Properties predicted by machine learning for materials that may not exist (not calculations)

[ML-DFT-r2SCAN] Lu3Ta2Nb3Fe2O20 (P63/mmc, No. 194), Lu–Nb antisite pair, charge: 0: energy to exchange two nearby atoms = 1.57 eV
[ML-DFT-r2SCAN] Co2MnSi (Fm-3m, No. 225), Mn–Si antisite pair, charge: 0: energy to exchange two nearby atoms = 1.29 eV
[ML-DFT-r2SCAN] Zr4SnC2Sb (P-6m2, No. 187), Sn–Sb antisite pair, charge: 0: energy to exchange two nearby atoms = 0.24 eV
[ML-DFT-r2SCAN] LiSc2O2N (P-3m1, No. 164), Sc–N antisite pair, charge: 0: energy to exchange two nearby atoms = 11.65 eV